Formula	Symmetry	Case	Theory	Remark	Transition level above valence band (+1/0) [eV]
hexagonal ordered CdSe0.25S0.75	No. 187	sulfur self-interstitial (S_i)	ML-HSE06 hybrid DFT	further charges may be stable	0.32
hexagonal Rb3Sb (trirubidium antimonide)	No. 194	rubidium self-interstitial (Rb_i)	ML-HSE06 hybrid DFT	further charges may be stable	0.63
Ag3VS4	P-43m	interstitial S	ML-HSE06 hybrid DFT	further charges may be stable	0.01
ThZnSiAg2P4	I-42d	P vacancy	ML-HSE06 hybrid DFT	further charges may be stable	0.47
CaZrO3	Pnma	Ir on Zr's site	ML-r2SCAN with HSE06 band edges	further charges may be stable	2.32
triclinic magnesium pyrovanadate	-	substitutional aluminum on the magnesium site (Al_Mg)	ML-r2SCAN with HSE06 band edges	further charges may be stable	3.18
cubic Na3SbO3	No. 217	substitutional tin on the antimony site (Sn_Sb)	ML-HSE06 hybrid DFT	further charges may be stable	0.90
monoclinic La2O2(SO4) (lanthanum oxysulphate)	No. 15	substitutional selenium on the oxygen site (Se_O)	ML-r2SCAN with HSE06 band edges	further charges may be stable	1.63
tetragonal Cu2HgGeS4	No. 121	substitutional nitrogen on the sulfur site (N_S)	ML-HSE06 hybrid DFT	further charges may be stable	0.06
trigonal ordered Hg0.5Mg0.5Te	No. 156	tellurium antisite on the mercury site (Te_Hg)	ML-r2SCAN+rVV10 with HSE06 band edges	further charges may be stable	0.35
CsAg2Sb	Fm-3m	interstitial Ag	ML-HSE06 hybrid DFT	further charges may be stable	1.02
cubic Fe3GaO6	No. 206	gallium vacancy (V_Ga)	ML-r2SCAN with HSE06 band edges	further charges may be stable	0.99
SbO(AsO4)	P212121	Sn on As's site	ML-DD-RSH-CAM	further charges may be stable	2.09
rhombohedral SnNiF6	No. 166	fluorine vacancy (V_F)	ML-r2SCAN with HSE06 band edges	further charges may be stable	3.62
orthorhombic CdSnAsP	No. 24	substitutional indium on the cadmium site (In_Cd)	ML-r2SCAN+rVV10 with HSE06 band edges	further charges may be stable	0.70
Cs2KErCl6	Fm-3m	interstitial Cl	ML-HSE06 hybrid DFT	further charges may be stable; 4f levels left out	1.42
BiInO3	Pna21	Ni on In's site	ML-HSE06 hybrid DFT	further charges may be stable	0.36
orthorhombic La2MoS6	No. 19	lanthanum vacancy (V_La)	ML-HSE06 hybrid DFT	further charges may be stable	0.53
cubic ordered In0.25Ga0.75As	No. 215	substitutional silicon on the gallium site (Si_Ga)	ML-DD-RSH-CAM	further charges may be stable	1.12
sanmartinite (zinc tungsten oxide)	-	substitutional nickel on the zinc site (Ni_Zn)	ML-HSE06 hybrid DFT	further charges may be stable	0.93
Zn4O(PO4)2	P21	N on O's site	ML-HSE06 hybrid DFT	further charges may be stable	0.57
HgCdO2	R-3m	Ba on Hg's site	ML-r2SCAN with HSE06 band edges	further charges may be stable	0.48
orthorhombic Zn2TaN3	No. 36	zinc antisite on the nitrogen site (Zn_N)	ML-HSE06 hybrid DFT	further charges may be stable	2.50
monoclinic RuAsN	No. 14	lithium interstitial defect (Li_i)	ML-HSE06 hybrid DFT	further charges may be stable	1.03
AlTaO4	Pbcn	Re on Ta's site	ML-r2SCAN with HSE06 band edges	further charges may be stable	2.61
cubic BaF2 (barium difluoride)	No. 225	substitutional sulfur on the fluorine site (S_F)	ML-DD-RSH-CAM	further charges may be stable	5.77
La2Tb3Y3Ag2Te13	P21	interstitial Tb	ML-HSE06 hybrid DFT	further charges may be stable; 4f levels left out	1.17
rhombohedral Ba2CaC6O6N6	No. 148	substitutional niobium on the barium site (Nb_Ba)	ML-DD-RSH-CAM	further charges may be stable	4.29
monoclinic Ca2BiF	No. 14	substitutional lanthanum on the calcium site (La_Ca)	ML-r2SCAN+rVV10 with HSE06 band edges	further charges may be stable	1.42
monoclinic LaPO4 (lanthanum orthophosphate)	No. 14	phosphorus antisite on the lanthanum site (P_La)	ML-DD-RSH-CAM	further charges may be stable	2.89
monoclinic TiSnO3	No. 11	substitutional tantalum on the tin site (Ta_Sn)	ML-HSE06 hybrid DFT	further charges may be stable	2.38
tetragonal LiGa3As2S2	No. 115	substitutional scandium on the lithium site (Sc_Li)	ML-r2SCAN+rVV10 with HSE06 band edges	further charges may be stable	1.74